# Learned estimates of DFT results for materials that may not exist

cubic KGa₂O(VO₃)₂ in I2₁3, #199; ML-r2SCAN; mh: 18.7 m_e
rhombohedral K₂BaO₂ in R-3m, #166; ML-r²SCAN+D4; formation enthalpy: -1.82 eV/atom
AlPtGa5 in P4/mmm; ML-r2SCAN; Drude plasma frequency: 7.40 eV
MgBe on amorphous Al2O3; ML-r2SCAN (remark: a learned potential made the glass; this method failed a lab check); effective work function: 3.39 eV
interface between RuO₂ and c-BN(001); ML-r²SCAN with HSE06 band edges (remark: this method failed a lab check); barrier height ΦBn: 4.35 eV
amorphous Ge31Se52Te17; ML-r²SCAN+D3 (remark: a learned potential made the glass); energy of formation: -0.12 eV/atom
interface between TaCr₂ and GaSb(110); ML-r²SCAN with HSE06 band edges (remark: this method failed a lab check); barrier height ΦBn: 0.32 eV
tetragonal CaAcGa₂N₂ in P-4m2, #115; ML-r2SCAN; estimated bandgap energy: 0.00 eV
monoclinic Ca₂HgO₂(O₂) in P2/m, #10; ML-HSE06; formation enthalpy: -1.75 eV/atom
trigonal Gd₂NCl₂ in P-3m1, #164, (01-11) slab; ML-r²SCAN+rVV10; WF: 2.99 eV
melt-quenched amorphous Zr–Ga–Te (22 at.% Zr, 7 at.% Ga and 71 at.% Te); ML-r²SCAN+rVV10 (remark: a learned potential made the glass); density: 5.46 g/cm^3
orthorhombic Tl₂TiO₃ in Pnma, #62; ML-r2SCAN; CBM effective mass: 0.59 m_e
orthorhombic Fe₃Bi₃TeW₂O₁₈ in Pnma, #62; ML-r2SCAN; mh: 3.8 m_e
amorphous Mo59Fe41; ML-r2SCAN (remark: a learned potential made the glass; the modulus is about 15% above a fully relaxed glass's); tensile modulus: 155 GPa
a-HfSiO₄ with a Sc₃Ca metal gate; ML-r2SCAN (remark: a learned potential made the glass); unrelaxed W_sep: 3.17 J m⁻²
interface between ZrRuSi and Ge(111); ML-r²SCAN with HSE06 band edges (remark: this method failed a lab check); barrier height ΦBn: 0.48 eV
Pt in Fm-3m, dilute Ge solute; ML-r2SCAN; heat of solution with respect to the pure elemental solute: -0.72 eV
SrCN₂(11-20)/CuInSe₂(103) heterostructure; ML-r²SCAN+rVV10 with HSE06 band edges; ΔEv (SrCN₂ relative to CuInSe₂): -1.50 eV
LuHf2ZrN5 in Cmcm; ML-HSE06; estimated bandgap energy: 0.95 eV
tetragonal ScPd₆Al in P4/mmm, #123, (102) slab; ML-r2SCAN; surface energy: 1.67 J m⁻²
Mn3Ga3Sb3Te4O8 in C2; ML-r²SCAN+rVV10; formation enthalpy: -1.32 eV/atom
Bi2CdO4 in I41/amd, (112) surface, from the bulk band edges; ML-r2SCAN; ionisation energy: 5.61 eV
amorphous Zr39Ge31Si17B13 oxide; ML-r²SCAN+rVV10 (remark: a learned potential made the glass); formation energy E_f: -2.76 eV/atom
MgZn2O3 in Imm2, Li on Mg's site, in the growth that favours it most; ML-r²SCAN with HSE06 band edges (remark: further charges may be stable); defect formation energy E^f for a mid-gap Fermi level: 0.71 eV
Ca4Hf3ZrO12 in P-1, neutral Ca vacancy, Ca-rich; ML-r2SCAN; defect formation energy: 9.81 eV
P-3m1 Ge2Sb2Te5(0001) on R-3c LaAlO3(11-20); ML-r²SCAN+rVV10 with HSE06 band edges; ΔEv (Ge₂Sb₂Te₅ relative to LaAlO₃): 2.79 eV
rhombohedral CrMoN₂ in R3m, #160, (11-20) slab; an ML model of the study of adsorption in HSE06 (starting from r²SCAN's structures); adsorption energy E_ads of OH calculated with the HSE06 hybrid functional: -1.47 eV
1L-PdSe₂ contacted by Al(111); ML-r²SCAN+rVV10; unrelaxed work of adhesion: 2.28 J m⁻²
orthorhombic Zr₇Pd₄Rh in Pmm2, #25; ML-r²SCAN+rVV10; incompressibility: 141 GPa
cubic PdMn₃ in Fm-3m, #225, (110) slab; ML-r2SCAN; WF: 4.36 eV
ScIr on InGaP2(001); ML-r2SCAN; specific interface energy γi: 0.27 J m⁻²
rhombohedral Ga₅S₇ in R-3, #148; ML-HSE06; estimated bandgap energy: 0.94 eV